A fitted model's guesses:

With ML-HSE06+D3, we obtain for GeClBr (C222_1) a predicted energy gap of 3.54 eV.
Calculations on Na2Mg5(NO4)4 (P-1) with ML-HSE06 yield a predicted energy gap of 5.47 eV.
With ML-HSE06, we obtain for KBa3Ta3AlO12 (I4/mmm) a predicted energy gap of 0.00 eV.
Calculations on La2Th4O11 (Cm) with ML-HSE06 yield a predicted energy gap of 5.48 eV.